Neural-network predictions for known or invented materials (not calculations):

At the ML-DFT (r2SCAN) level, the (103) facet of intermetallic Ca₄Ag₃Ga (#25) shows a surface energy of 0.7 J/m2.